These calculated values have been blurred a little, so none is exact

ferroelectric orthorhombic HfO2, Zr on Hf's site by approximate HSE06 → transition level above valence band (0/-1) 4.96 eV
Ga2O3, interstitially diffusing P in charge state +3, β-phase by approximate r2SCAN → diffusion barrier (along [0 1 0]) 2.33 eV
silicon, first-neighbour pair formed by the O_i defect and the N_i defect by approximate HSE06 → distance of the +1/-1 level below the conduction band -0.02 eV
wurtzite AlN, complex of a germanium atom occupying an aluminum site and a vacancy on the aluminum site by approximate HSE06 (remark: v_Al can rearrange into a lower defect) → binding energy in the neutral charge state 4.12 eV
bixbyite In2O3, C-on-O substitution and an interstitial F atom side by side by approximate HSE06 (remark: C_O–F_i(+3) can rearrange into a lower defect; C_O–F_i(+3) may not be converged; C_O–F_i(+2) can rearrange into a lower defect) → location of ε(+3/+2) above the valence band edge 2.64 eV
YF3 in Pnma, As interstitial with charge -1, orthorhombic by approximate HSE06 → migration energy (in all three dimensions) 1.39 eV
α-Al2O3, interstitial O beside a Ga_Al substitution by approximate HSE06 (remark: the host may rearrange around Ga_Al–O_i(+2); the host may rearrange around O_i(+2)) → binding energy when E_F lies at the valence band's top 0.07 eV
ZB GaAs, substitutional zinc on the gallium sublattice beside tellurium at an arsenic site by approximate HSE06 → binding energy of the neutral pair 1.93 eV
zinc-blende GaP in F-43m, nearest-neighbour configuration of N at a site normally held by P and a vacant Ga site by approximate HSE06 (remark: N_P–v_Ga can rearrange into a lower defect) → -2/-3 level below the conduction band minimum 1.45 eV
SiC in F-43m, Ge_Si–V_Si complex with charge -1, 3C, unpaired electrons: 3 by approximate HSE06 (remark: If the spin changes on the way, to 1 unpaired electrons, the barrier in r2SCAN could be as low as 3.52 eV; If the spin changes on the way, to 1 unpaired electrons, the barrier in HSE06 could be as low as 3.47 eV) → hopping barrier for long-range diffusion (in all three dimensions) 3.88 eV
beta-Si3N4 in P63/m, nearest-neighbor pair of an O interstitial and a Si vacancy by approximate HSE06 (remark: v_Si–O_i can rearrange into a lower defect; v_Si can rearrange into a lower defect) → binding energy of the complex formed via v_Si(0) + O_i(+1) + 2 h⁺ → v_Si–O_i(+3) 4.12 eV
germanium, diffusing F interstitials, q = -1 by approximate r2SCAN → migration barrier (in all three dimensions) 0.66 eV
CaF2 in Fm-3m, 1NN complex of an interstitial F atom with the F interstitial by approximate HSE06 → 0/-1 ionization level above the VBM 2.02 eV
cubic Sc2O3 in Ia-3, complex of Zr replacing a Sc atom and an O vacancy by approximate HSE06 → binding energy at E_F = the conduction band's bottom 0.27 eV
zinc-blende InP, Be_In + V_In complex carrying total charge -4 by approximate r2SCAN (remark: The guest and the vacancy have formal charges of one sign, so they may repel, and be kept together only by the definition) → hopping barrier for long-range diffusion (in all three dimensions) 1.97 eV
YOF in R-3m, Sn migration by the vacancy mechanism, rhombohedral, on Y's site, paired with a vacancy of Y, charge -2 by approximate r2SCAN → migration energy (within the (0 0 1) plane) 3.47 eV
baddeleyite (ZrO2), substitutional hafnium on the zirconium sublattice next to silicon in place of one zirconium atom by approximate HSE06 → 0/-1 level below the conduction band minimum 0.19 eV
wurtzite GaN, C on the N sublattice with the N vacancy as its nearest neighbour by approximate HSE06 → +2/0 transition level relative to the CBM (downward) 2.23 eV
fcc Cu, Mg on Cu moving with a neighbouring V_Cu by approximate r2SCAN → migration barrier (in all three dimensions) 0.36 eV
BAs in F-43m, Zn_int [0], zinc-blende by approximate HSE06 (remark: In r2SCAN a form with the displaced host atom further from the guest, or the host further rearranged, lies up to 0.3 eV below the lowest compact form) → diffusion barrier (in all three dimensions) 0.95 eV
rhombohedral LaAlO3 in R-3c, nitrogen in place of one oxygen atom beside substitutional calcium on the lanthanum sublattice by approximate HSE06 → energy released by the reaction Ca_La(-1) + N_O(0) → Ca_La–N_O(-1) -0.22 eV
diamond (C), substitutional Si on the C site paired with a single C vacancy at nearest-neighbour distance by approximate HSE06 → location of ε(-1/-2) above the valence band edge 2.29 eV
WS2 in P63/mmc, Ti_int in charge state +1, bulk 2H, unpaired electrons: 3 by approximate HSE06 → diffusion barrier (within the (0 0 1) plane) 0.52 eV
HfZrO4 in Pc, La_Zr-W_Hf pair, an ordered alloy by approximate HSE06 → binding energy of the -1 complex 0.42 eV
SnO2 in P42/mnm, migration of interstitial fluorine, rutile, charge +1 by approximate r2SCAN → diffusion barrier (along [1 1 0]) 1.5 eV
α-SnO, In on Sn's site next to N on O's site by approximate HSE06 → binding energy of the neutral pair -0.2 eV
rutile TiO2, substitutional Al on the Ti site in the first coordination shell of a single Nb atom replacing Ti by approximate HSE06 (remark: sensitive to the host's soft mode) → transition level above valence band (+1/0) 0.18 eV
BN in F-43m, iron migration by the vacancy mechanism, zinc-blende, on B's site, paired with a vacancy of B, charge -3, unpaired electrons: 1 by approximate HSE06 → migration barrier (in all three dimensions) 3.8 eV
AlAs, Ta on interstitial sites in the +2 charge state, zinc-blende, unpaired electrons: 3 by approximate r2SCAN (remark: If the spin changes on the way, to 1 unpaired electrons, the barrier in r2SCAN could be as low as 2.27 eV; If the spin changes on the way, to 1 unpaired electrons, the barrier in HSE06 could be as low as 2.34 eV) → diffusion barrier (in all three dimensions) 2.34 eV
bulk 2H-WSe2, S on interstitial sites carrying total charge 0 by approximate HSE06 → energy barrier for diffusion (excluding formation) (within the (0 0 1) plane) 0.64 eV
WC-type TaN, vacancy-assisted Cu on Ta sites (with V_Ta) by approximate r2SCAN (remark: 2 of the search's elastic bands or relaxations gave no result, which could hide a lower path) → migration energy (within the (0 0 1) plane) 2.65 eV
quartz (SiO2) in P3221, interstitial Li adjacent to substitutional Al on the Si site by approximate HSE06 → reaction energy gain for Al_Si(0) + Li_i(+1) → Al_Si–Li_i(+1) 0.43 eV